Estimated by a model fitted to DFT

ML-estimated HSE06 gives potassium at a hafnium site paired with niobium in place of one hafnium atom in monoclinic HfO2 an association energy for K_Hf(-3) + Nb_Hf(-1) → K_Hf–Nb_Hf(-4) of -0.52 eV.